At the ML-r²SCAN level, dilute-limit Se incorporation in face-centered cubic Rh shows an enthalpy of solution from the pure element of 1.0 eV.
At the ML-r²SCAN level, the interchange of one Na atom and one Ga atom in Ga₃N₆Na (space group Pmn2₁) (charge: 0) shows a defect formation energy E_form of a closely spaced antisite pair of 2.0 eV.
According to ML-r²SCAN, melt-quenched amorphous La₀.₄₁Ga₀.₃Hf₀.₂₉O₁.₆₄₅ (remark: a learned potential made the glass) has a total dielectric constant (electronic + ionic) of 19.
According to ML-DD-RSH-CAM, Hᵢ in Li₂O₁₃Ti₆ (space group C2/m) (remark: further charges may be stable) has a (+/0) defect level above the top of the valence band of 4.6 eV.
According to ML-r2SCAN+rVV10, monolayer BiOBr on HfTe2 has an unrelaxed interfacial cleavage energy of 0.2 J/m2.
At the ML-r2SCAN+rVV10 level, Ba2GaO3Cl (space group P4/nmm) shows a B_0 of 69 GPa.
At the ML-HSE06 with spin–orbit coupling level, In0.375Al0.0625Ga0.5625P/In0.125Al0.3125Ga0.5625As on InAs0.6875P0.3125(001) (remark: this method failed a lab check) shows a CBO (In₀.₁₂₅Al₀.₃₁₂₅Ga₀.₅₆₂₅As relative to In₀.₃₇₅Al₀.₀₆₂₅Ga₀.₅₆₂₅P) of -0.1 eV.
At the ML-r²SCAN level, a (011̄2)-oriented surface of O₃Si₂ (space group R3̄c) shows an E_ad of F using r²SCAN of -0.8 eV.